According to ML-r²SCAN+rVV10, CaPd in I4/mmm has an imaginary part of the interband dielectric function at 1.5 eV of 15.9. According to ML-r2SCAN, monoclinic AlZn<sub>2</sub>La<sub>2</sub> in C2/c, #15 has an imaginary part of the interband dielectric function at 1.5 eV of 30.2. At the ML-r²SCAN+rVV10 level, orthorhombic Bi<sub>2</sub>La<sub>4</sub>PTe in Imma, #74 shows an imaginary part of the interband dielectric function at 1.5 eV of 6.9. According to ML-r2SCAN, tetragonal CoNb<sub>4</sub>B in P4/mcc, #124 has an imaginary part of the interband dielectric function at 1.5 eV of 39.0. At the ML-r2SCAN level, monoclinic Ga<sub>6</sub>LaSrGe<sub>2</sub> in P2, #3 shows an imaginary part of the interband dielectric function at 1.5 eV of 36.8. At the ML-r2SCAN level, tetragonal Ag<sub>12</sub>HfLa<sub>3</sub> in P4/mmm, #123 shows an imaginary part of the interband dielectric function at 1.5 eV of 20.3. According to ML-r2SCAN, Hf6PdSe2 in P-62m has an imaginary part of the interband dielectric function at 1.5 eV of 31.1. At the ML-r2SCAN level, monoclinic RuScB<sub>2</sub> in P2<sub>1</sub>/m, #11 shows an imaginary part of the interband dielectric function at 1.5 eV of 22.4. At the ML-r2SCAN level, YScCoAl in F-43m shows an imaginary part of the interband dielectric function at 1.5 eV of 18.0. At the ML-r²SCAN+rVV10 level, Zr3Cu2Sb4 in C2/m shows an imaginary part of the interband dielectric function at 1.5 eV of 20.5. According to ML-r2SCAN, V9Al3PrC9 in Cmcm has an imaginary part of the interband dielectric function at 1.5 eV of 22.3. At the ML-r2SCAN level, PtAgSn in F-43m shows an imaginary part of the interband dielectric function at 1.5 eV of 7.4.